Estimated by a model fitted to DFT

ML-predicted r²SCAN+rVV10 run on Sb(0001)/α-cristobalite-structured SiO₂(001) stack (remark: this method failed a lab check: a work of adhesion's change between two substrates) finished: work of separation = 0.8 J/m²
ML-predicted r²SCAN+rVV10 run on R-3m PtCoO2(0001) on I-42d AgGaTe2(110) (remark: this method failed a lab check: work of separation) finished: work of separation = 3.1 J/m²
ML-predicted r²SCAN+rVV10 run on P6₃/mmc WS₂(0001) on top of P2₁ HfZrO₄(001) [ferroelectric hafnia (100)] finished: work of separation = 0.3 J/m²
ML-predicted r²SCAN+rVV10 run on Fm3̄m Cu(100) on top of R3̄m LiPb(101̄1) finished: work of separation = 2 J/m²